Co3Mo in P63/mmc / ML-r2SCAN / net magnetic moment: 0.001 μB/atom
BaAgSnTe3 in P21/m / ML-r²SCAN+rVV10 / net magnetic moment: 0.001 μB/atom